Approximate values from a learned model (not simulated directly):

Within ML-r²SCAN+rVV10 with HSE06 band edges, the chalcopyrite ZnSnSb₂(110)/cubic TiNiSn(110) interface is found to have a valence offset (film less substrate) of 0.20 eV.